Machine-learning estimates, not calculations

When Pb(001) on W-ended W2B(001) (CuAl2 structure) is calculated with ML-estimated r²SCAN+rVV10 (remark: this method has passed no lab check, and failed one on pairs that react), the work of interfacial separation per unit area is 2.22 J/m².
When R-3c LaCuO3(11-20) on I4/mcm V5Si3(110) is calculated with ML-estimated r²SCAN+rVV10, the interface separation energy is 4.81 J/m².
When cubic NiAl(110) on a cubic Ca3PN(110) substrate is calculated with ML-estimated r²SCAN+rVV10 (remark: this method failed a lab check: work of separation), the interface separation energy is 1.02 J/m².
We ran ML-estimated r²SCAN+rVV10 on Pbcn W2C(010) on P42/mnm MoO2(100) and found that its interface separation energy is 3.49 J/m².
We ran ML-estimated r²SCAN+rVV10 on Im-3m Cs(100) on Pm-3m CsHgF3(100) (remark: this method failed a lab check: work of separation) and found that its interface separation energy is 2.26 J/m².
We ran ML-estimated r²SCAN+rVV10 on cubic LaSn3(111) on a trigonal Ni2In3(0001) substrate and found that its interface separation energy is 1.56 J/m².
When cubic ScSb(100) on a trigonal CaCd2P2(10-11) substrate is calculated with ML-estimated r²SCAN+rVV10 (remark: this method failed a lab check: work of separation), the interface separation energy is 0.85 J/m².
When orthorhombic FeAs2(010) on an orthorhombic CdP2(010) substrate is calculated with ML-estimated r²SCAN+rVV10, the interface separation energy is 0.58 J/m².